These notes report only estimates from a machine-learned model of what the named methods would give, not calculations or measurements. Some random noise has been added.

ML-estimated HSE06 | a defect pair of an Al atom occupying a Zn lattice site and a Cl atom occupying a Se lattice site in zinc selenide (ZnSe) | binding energy (positive if they attract) (between neutral defects) | 0.6 eV
The ML-estimated HSE06 binding energy (positive if they attract) (between neutral defects) for the aluminum–fluorine complex (Al_Zr–F_i) in monoclinic HZO (Pc, monoclinic, chemically ordered alloy) is about 1.31 eV.
The ML-estimated HSE06 binding energy (energy cost of separating the pair) for neutral defects for As on O's site next to Nb on In's site in bixbyite In2O3 (Ia-3) is 0.9 eV.
For a complex of titanium-site molybdenum and a vacant titanium site (MoTi–VTi) in rutile (TiO₂), the binding energy (positive if bound) for neutral defects expected from ML-estimated HSE06 is about 2.9 eV.
ML-estimated HSE06 pair dissociation energy (energy needed to split the neutral pair into isolated neutral defects) for a vacant W site as a nearest neighbour of one Cl atom adsorbed on the sheet in single-layer tungsten disulfide: 0.16 eV.
The predicted E_bind for neutral defects (isolated defects minus complex) for Ge on Be's site next to Nb on Be's site in wurtzite BeO (P63mc), using ML-estimated HSE06, is about -0.17 eV.
In ML-estimated HSE06, the E_b (neutral defects, positive means attraction) associated with B on Cu's site next to interstitial Li in Cu2O (Pn-3m) is about 2.7 eV.
ML-estimated HSE06 puts the binding energy of the complex (neutral defects, energy cost of separating the pair) for the Re_C-Zn_C associate in diamond (carbon) at about 1.23 eV.
According to ML-estimated HSE06, the binding energy (separated minus paired, all defects neutral) for Zn at a site normally held by W paired with a single Pd adatom at nearest-neighbour distance in single-layer tungsten diselenide equals 2.7 eV.
According to ML-estimated HSE06, the binding energy (positive if they attract) (between neutral defects) for a vacancy of Ge next to Ni on Ge's site in rutile GeO2 (P42/mnm) equals 0.8 eV.
In the case of a complex of a substitutional Mo impurity at the Al site and a substitutional Ta impurity at the La site (Mo_Al–Ta_La) in rhombohedral LaAlO3 (R-3c), the E_bind for neutral pair from neutral constituents (positive = bound) from ML-estimated HSE06 is 0.2 eV.
Based on ML-estimated HSE06, the binding energy of the complex (> 0 is attractive) for neutral pair from neutral constituents for a substitutional Cu impurity at the Zr site adjacent to a vacant Hf site in ordered Hf0.5Zr0.5O2 (Pc, compositionally ordered alloy) is estimated at -0.73 eV.
In the ML-estimated HSE06 description of substitutional Bi on the Se site and Te at a site normally held by Se in adjacent positions in the single-layer molybdenum diselenide lattice, the neutral-state binding energy is 0.00 eV.
Turning to a defect pair of Cu-site Hf and Cu-site Na in cuprite (cuprous oxide), the ML-estimated HSE06 binding energy (positive if they attract) (between neutral defects) amounts to 0.5 eV.
For the E_bind (neutral pair from neutral constituents, isolated defects minus complex) of the Ti(Be)–Pdᵢ pair in wurtzite beryllium monoxide (P6₃mc), ML-estimated HSE06 yields about 1.9 eV.
We consider the (Mn$_{\mathrm{Ga}}$–Pt$_{\mathrm{i}}$) defect complex in wurtzite GaN (P6$_3$mc), for which the ML-estimated HSE06 E$_b$ for neutral pair from neutral constituents (energy cost of separating the pair) is 1.5 eV.
